Values estimated by a neural network for known or invented materials (not calculations).

Task: estimate the ML-DFT-r2SCAN result for a (021) slab of monoclinic Ba₃CaAs₂O₉ (No. 15) (from the bulk band edges).
Answer: ionisation energy 5.04 eV

Task: estimate the ML-DFT-HSE06 result for a (110) slab of monoclinic Ag₂Cu₂UO₆ (No. 12) (from the bulk band edges).
Answer: ionisation energy 6.59 eV

Task: estimate the ML-DFT-HSE06 result for a (311̄) slab of monoclinic BaRaCa₅O₇ (No. 12) (from the bulk band edges).
Answer: ionisation energy 4.19 eV

Task: estimate the ML-DFT-HSE06 result for a (001) slab of tetragonal NaInTe₂ (No. 122) (from the bulk band edges).
Answer: ionisation energy 5.99 eV

Task: estimate the ML-DFT-r2SCAN result for a (211) slab of tetragonal CaGeAs₂ (No. 122) (from the bulk band edges).
Answer: ionisation energy 4.10 eV

Task: estimate the ML-r²SCAN+rVV10 result for the (100) surface of MgHg3Se4 (P-43m) (from the bulk band edges).
Answer: ionisation energy 5.65 eV

Q: What does ML-DFT-HSE06 give for a (101̄) slab of monoclinic BiSb₂S₅ (No. 5) (from the bulk band edges)?
A: The ionisation energy is 5.67 eV.

Q: What does ML-DFT-HSE06 give for a (102̄) slab of monoclinic ErTa₃O₉ (No. 11) (from the bulk band edges) (remark: 4f levels left out)?
A: The ionisation energy is 8.66 eV.